Machine-learning estimates, not calculations

Task: estimate the ML-estimated r2SCAN+rVV10 result for hexagonal Ti(10-10)/tetragonal CoSn2(110).
Answer: separation work 3.74 J/m2

Q: What does ML-estimated r2SCAN+rVV10 give for cubic LaZn(110)/tetragonal Mo2B(211)?
A: The separation work is 3.13 J/m2.

Task: estimate the ML-estimated r2SCAN+rVV10 result for orthorhombic Ag2SeO4(001)/monoclinic HfZrO4(10-2) [ferroelectric hafnia (210)].
Answer: separation work 1.1 J/m2

Task: estimate the ML-estimated r2SCAN+rVV10 result for WC-type MoP(0001)/hexagonal BaNiO3(10-10) (remark: this method failed a lab check: work of separation).
Answer: separation work 2.67 J/m2

Task: estimate the ML-estimated r2SCAN+rVV10 result for P6/mmm NdGa2(0001) on I4/mcm Cr5B3(112).
Answer: separation work 3.81 J/m2

Q: What does ML-estimated r2SCAN+rVV10 give for orthorhombic CaTi2O4(010)/hexagonal Sm(0001)?
A: The separation work is 2.53 J/m2.

Task: estimate the ML-estimated r2SCAN+rVV10 result for rhombohedral HgIn(01-12)/CaFe2O4-type SrIn2O4(100) (remark: this method failed a lab check: work of separation).
Answer: separation work 1.47 J/m2

Q: What does ML-estimated r2SCAN+rVV10 give for hexagonal MoC(10-10)/half-Heusler ZrCoBi(100) (remark: this method failed a lab check: work of separation)?
A: The separation work is 3.48 J/m2.

Task: estimate the ML-estimated r2SCAN+rVV10 result for rhombohedral Ni3Se2(10-11)/orthorhombic RuSb2(101) (remark: this method failed a lab check: work of separation).
Answer: separation work 1.23 J/m2

Task: estimate the ML-estimated r2SCAN+rVV10 result for L21 Co2FeAl(100)/WC-type MoP(10-10).
Answer: separation work 4.18 J/m2

Task: estimate the ML-estimated r2SCAN+rVV10 result for β-W(100)/ferroelectric orthorhombic HfO2(100) (remark: this method failed a lab check: work of separation).
Answer: separation work 2.74 J/m2

Q: What does ML-estimated r2SCAN+rVV10 give for Pnna GeAsSe(001) on Fm-3m NaI(100)?
A: The separation work is 0.2 J/m2.

Task: estimate the ML-estimated r2SCAN+rVV10 result for tetragonal NbPd3(101)/tetragonal CuInSe2(103) (remark: this method failed a lab check: work of separation).
Answer: separation work 2.68 J/m2

Q: What does ML-estimated r2SCAN+rVV10 give for R-3m NaScO2(0001) on Pnma CaTiO3(001)?
A: The separation work is 0.67 J/m2.

Task: estimate the ML-estimated r2SCAN+rVV10 result for I4/mmm Hf3Te2(001) on P41212 TeO2(100) (remark: this method failed a lab check: work of separation).
Answer: separation work 0.25 J/m2

Q: What does ML-estimated r2SCAN+rVV10 give for cubic MgPd(110)/β-W(110)?
A: The separation work is 3.44 J/m2.

Task: estimate the ML-estimated r2SCAN+rVV10 result for fcc Ag(100)/orthorhombic Ag3Sn(100).
Answer: separation work 1.94 J/m2

Q: What does ML-estimated r2SCAN+rVV10 give for Pm-3m MgAg(110) on 4H SiC(10-10) (remark: this method failed a lab check: work of separation)?
A: The separation work is 2.4 J/m2.

Q: What does ML-estimated r2SCAN+rVV10 give for cubic Fe(110)/tetragonal PtS(110) (remark: this method failed a lab check: work of separation)?
A: The separation work is 2.98 J/m2.

Task: estimate the ML-estimated r2SCAN+rVV10 result for tetragonal CdSnP2(110)/PuBr3-type DyCl3(010).
Answer: separation work 0.23 J/m2

Task: estimate the ML-estimated r2SCAN+rVV10 result for orthorhombic P2O5(100)/tetragonal Ba2HfS4(001).
Answer: separation work 0.34 J/m2

Task: estimate the ML-estimated r2SCAN+rVV10 result for fcc Rh(100)/cubic Ag3PO4(100) (remark: this method failed a lab check: work of separation).
Answer: separation work 2.22 J/m2

Q: What does ML-estimated r2SCAN+rVV10 give for Cmc21 MoP2(010) on Fm-3m LaSe(100)?
A: The separation work is 1.7 J/m2.

Task: estimate the ML-estimated r2SCAN+rVV10 result for P4/mmm TiAl(001) on R32 Ni3Se2(11-20).
Answer: separation work 4.27 J/m2